crystal; symmetry; theory; theoretical maximum power conversion efficiency of a 0.5 μm thick solar cell from direct absorption [%]
Ba2Cd3Se5; I-4m2; ML-r2SCAN+rVV10 shifted to the HSE06 gap; 18.4